Surrogate-model predictions

Within ML-predicted r2SCAN+rVV10, BaCO3(101) grown on CaCN2(01-12) is found to have an interfacial work of separation of 0.58 J/m2. ThSe(100) grown on rhombohedral InSe(0001) was studied in ML-predicted r2SCAN+rVV10 (remark: this method failed a lab check: work of separation), where its interfacial work of separation equals 0.39 J/m2. NiAl(110) grown on BaSnO3(100) was studied in ML-predicted r2SCAN+rVV10 (remark: this method failed a lab check: work of separation), where its interfacial work of separation equals 2.1 J/m2. α-W(110) grown on Ca3SiO(110) was studied in ML-predicted r2SCAN+rVV10 (remark: this method failed a lab check: work of separation), where its interfacial work of separation equals 1.99 J/m2.